Rough figures, taken from calculations and perturbed at random

| crystal | symmetry | case | method | remark | result |
|---|---|---|---|---|---|
| silicon | - | nearest-neighbor pair of a C interstitial and Sb substituting for Si | approximate HSE06 | - | association energy for Sb_Si(+1) + C_i(-1) → Sb_Si–C_i(0) 0.02 eV |
| MgO | Fm-3m | vacancy of Mg next to interstitial H | approximate HSE06 | - | association energy for v_Mg(-1) + H_i(+1) → v_Mg–H_i(0) 2.05 eV |
| monoclinic HfO2 | - | La on the Hf site next to Nb at a Hf site | approximate HSE06 | - | energy lowering upon pairing, La_Hf(-1) + Nb_Hf(+1) → La_Hf–Nb_Hf(0) 0.77 eV |
| β-Ga2O3 | - | Mg replacing a Ga atom paired with a Zn_Ga substitution | approximate HSE06 | - | binding energy (positive if they attract) (Mg_Ga(0) + Zn_Ga(0) → Mg_Ga–Zn_Ga(0)) 0.02 eV |
| zircon-type ZrSiO4 | - | F at an O site next to a Zr vacancy | approximate HSE06 | v_Zr(-4) may not be converged | binding energy for E_F pinned at mid-gap 1.89 eV |
| Hf0.5Zr0.5O2 in hafnia's polar orthorhombic form, with Hf and Zr in alternate (001) planes | - | 1NN complex of a single C atom replacing O with a single La atom replacing Hf | approximate HSE06 | - | fixed-charge binding energy (q = +1) 0.97 eV |
| wurtzite GaN | P63mc | Mn_Ga-F_i complex | approximate HSE06 | Mn_Ga–F_i can rearrange into a lower defect; F_i can rearrange into a lower defect | binding energy (positive if they attract) (Mn_Ga(+1) + F_i(+1) → Mn_Ga–F_i(+2)) 0.7 eV |
| diamond-cubic Ge | - | complex of a Ge vacancy and the Ge vacancy | approximate HSE06 | - | binding energy (Fermi level at the conduction band's bottom) 0.8 eV |